These calculated values have been blurred a little, so none is exact.

The predicted impurity energy at the interface relative to the Si interior for Cu (interstitial) at the boundary between the Si0.5Ge0.5 layer and the underlying Si(111) (1.95×10¹⁴ atoms/cm²) (remark: another sort of site lies lower; the alloy is an ordered stand-in), using approximate HSE, is about -0.05 eV.
Method: approximate r²SCAN; property: ΔE_seg (In0.5Al0.5As bulk → interface); structure: Bi_As or Bi_P at the In0.5Al0.5As/InP(001) interface (1.43×10¹⁴ atoms/cm²); value: about -0.16 eV.
Property: ΔE_seg (AlAs bulk → interface); system: In_Al or In_Ga at the AlAs/GaAs(001) interface (0.78×10¹⁴ atoms/cm²); approximate r²SCAN value: about 0.0 eV.
When N_As or N_P at the In0.5Ga0.5P/GaAs(001) interface (0.78×10¹⁴ atoms/cm²) is treated with approximate r²SCAN, the ΔE_seg (In0.5Ga0.5P bulk → interface) is 0.05 eV.
Result for GaAs on Ge(001) with Al incorporated on Ge sites at the interface (0.78×10¹⁴ atoms/cm²), approximate r²SCAN level, impurity energy at the interface relative to the Ge interior: about -0.61 eV.
Property: impurity energy at the interface relative to the Si interior; system: Mg replacing Ge or Si at the interface between Si0.5Ge0.5 and the Si(110) substrate (1.19×10¹⁴ atoms/cm²) (remark: another sort of site lies lower; the alloy is an ordered stand-in); approximate r²SCAN value: -0.44 eV.
The value we adopt for the approximate r²SCAN ΔE_seg (In0.5Al0.5As bulk → interface) of Se_As or Se_P at the In0.5Al0.5As/InP(001) interface (0.72×10¹⁴ atoms/cm²) is -0.16 eV.
The approximate r²SCAN impurity energy at the interface relative to the Si interior for lead occupying germanium or silicon sites at the interface of silicon grown on (001)-oriented Si0.75Ge0.25 (1.66×10¹⁴ atoms/cm²) (remark: the alloy is an ordered stand-in) is -0.03 eV.
Checked the approximate r²SCAN impurity energy at the interface relative to the Si interior for S replacing Ge or Si at the interface between Si0.75Ge0.25 and the Si(110) substrate (1.19×10¹⁴ atoms/cm²) (remark: the alloy is an ordered stand-in) and got about -0.1 eV.
The impurity energy at the interface relative to the Si interior for C replacing Ge or Si at the interface between Si0.5Ge0.5 and the Si(110) substrate (1.19×10¹⁴ atoms/cm²) (remark: the alloy is an ordered stand-in), according to approximate HSE, is about -0.11 eV.
If approximate HSE is used for F_i at the In0.5Ga0.5As/InP(001) heterointerface (1.43×10¹⁴ atoms/cm²), the resulting ΔE_seg (In0.5Ga0.5As bulk → interface) is about -0.16 eV.
For the ΔE_seg (Si0.5Ge0.5 bulk → interface) for Br (interstitial) at the boundary between the Si0.5Ge0.5 layer and the underlying Si(111) (1.95×10¹⁴ atoms/cm²) (remark: another sort of site lies lower; the alloy is an ordered stand-in), the approximate r²SCAN value is 0.1 eV.
With approximate r²SCAN, the impurity energy at the interface relative to the Si interior for O (interstitial) at the boundary between the Si0.75Ge0.25 layer and the underlying Si(110) (1.19×10¹⁴ atoms/cm²) (remark: the alloy is an ordered stand-in) is -0.10 eV.
[approximate r²SCAN] The ΔE_seg (GaN bulk → interface) for Sn in place of Ga or In at the interface of In0.25Ga0.75N on GaN(0001) (2.85×10¹⁴ per cm²) is about -0.29 eV.
